Predictions of a model fitted to DFT (not calculations)

Crystal, Symmetry, Theory, Result
AuNa2Sb, "Cmcm, no. 63", ML-r²SCAN, electronic permittivity 14
LaNi3 on SiGe(110), -, ML-r²SCAN, interface energy -0.9 J/m²